Machine-learning estimates, not calculations

surrogate r²SCAN+rVV10 gives the tetragonal V8N(100)/CsCl-type PrCd(100) interface a separation work of 3.15 J/m^2.
surrogate r²SCAN+rVV10 gives the tetragonal Sn(110)/rhombohedral RbLuS2(0001) interface (remark: this method failed a lab check: work of separation) a separation work of 0.28 J/m^2.
surrogate r²SCAN+rVV10 gives a Ga(010)/Hf-terminated aluminium diboride-type HfB2(0001) stack (remark: this method has passed no lab check, and failed one on pairs that react) an ideal work of separation (W_sep) of 3.68 J/m^2.
surrogate r²SCAN+rVV10 gives Im-3m Mo(100) on R-3m B6As(10-11) (remark: this method failed a lab check: work of separation) a separation work of 3.96 J/m^2.
surrogate r²SCAN+rVV10 gives the trigonal Ti3O(10-10)/orthorhombic Na2PtO2(011) interface (remark: this method failed a lab check: work of separation) a separation work of 2.49 J/m^2.
surrogate r²SCAN+rVV10 gives the hexagonal ScTe(10-10)/rhombohedral Ge4As2Te7(0001) interface (remark: this method failed a lab check: work of separation) a separation work of 0.32 J/m^2.
surrogate r²SCAN+rVV10 predicts that the L12 NbIr3(110)/tetragonal AgInSe2(101) interface (remark: this method failed a lab check: work of separation) has a separation work of 2.53 J/m^2.
surrogate r²SCAN+rVV10 predicts that the hcp Tl(0001)/orthorhombic Sr3P4(010) interface (remark: this method failed a lab check: work of separation) has a separation work of 0.67 J/m^2.
surrogate r²SCAN+rVV10 gives P21/m Bi2In4S9(100) on Immm LiC(011) a separation work of 0.31 J/m^2.
surrogate r²SCAN+rVV10 gives the tetragonal NbPd3(112)/rhombohedral B13C2(0001) interface a separation work of 4.04 J/m^2.
surrogate r²SCAN+rVV10 predicts that P63/mmc Sc2O2S(0001) on R-3m NaInSe2(01-12) has a separation work of 0.22 J/m^2.
surrogate r²SCAN+rVV10 gives Fm-3m TiC(100) on Fm-3m NiSi2(111) a separation work of 1.95 J/m^2.
surrogate r²SCAN+rVV10 predicts that a Ga(010)/Re-terminated rhenium diboride-type ReB2(0001) stack (remark: this method has passed no lab check, and failed one on pairs that react) has an ideal work of separation (W_sep) of 3.63 J/m^2.
surrogate r²SCAN+rVV10 gives the bcc Mo(111)/rhombohedral PdCoO2(0001) interface a separation work of 5.2 J/m^2.
surrogate r²SCAN+rVV10 gives the δ-ZnCl2(110)/rocksaline MgMoN2(0001) interface a separation work of 1.39 J/m^2.
surrogate r²SCAN+rVV10 gives the cation-ordered rock-salt Li3NbO4(110)/cubic HfO2(110) interface a separation work of 1.15 J/m^2.